Estimates, from a fitted model

For each compound: ML-estimated volume modulus [GPa]; ML-estimated Debye θ [K]; ML-estimated shear modulus G [GPa]; ML-estimated formation enthalpy [eV/atom]; ML-estimated volume per atom [Å³]
HoLi₃Cl₆ is 26.4, 263, 14, -2.31, 21.5
DyPPd₂ is 129, 241, 42, -1.13, 17.09
Ta₂As is 200, 305, 90, -0.46, 16.88
Pb₀.₉Ba₀.₁S is 48.1, 197, 27, -0.67, 26.8
Ba2Na2O5 [Pbam] is 60, 321, 29, -1.98, 15.89
Cs₀.₈Rb₀.₂Cl is 17.9, 168, 9, -2.29, 35.6
Ni₂ZnNa₂F₈ is 72, 425, 32, -2.58, 11.85
Si₄Co is 146, 600, 90, -0.22, 13.98
InAlS₃ is 36.6, 265, 19, -1.06, 22.9
Sc₆O₅ is 160, 629, 90, -2.97, 12.22
Mg₃P₁.₉₇O₀.₀₃ is 62, 448, 33, -0.85, 21.3
Cu₅K₂As₅ is 45.5, 233, 20, -0.29, 20.0
BaV0.1Co2As1.9O8 is 58, 359, 37, -1.87, 13.08
AgTbS₂ is 64, 235, 25, -1.53, 22.3
Ni₂Zr₉As₄ is 129, 329, 68, -0.94, 18.92
ZnHoRbSe₃ is 29.2, 191, 18, -1.60, 28.2